Values estimated by a neural network for possibly hypothetical materials (not simulated directly).

When orthorhombic Pb4Zr2Sb2O13 [#44] is calculated with ML-r2SCAN+rVV10, the crystal binding energy relative to isolated atoms is 5.34 eV per atom.
When trigonal AgCdCrF6 [#163] is calculated with ML-r2SCAN+U, the shear wave velocity is 1.71 km s⁻¹.